{"compound": "ScSbO₃", "space_group": "R3m", "method": "ML-DFT-r2SCAN", "longitudinal piezoelectric d constant maximised over direction [pC/N]": 25.6}
{"compound": "Pd₂Zr₃Hf₂", "space_group": "C2/m", "method": "ML-DFT-r2SCAN", "resistivity–mean free path product along the worst axis [×10⁻¹⁶ Ω m²]": 25.2}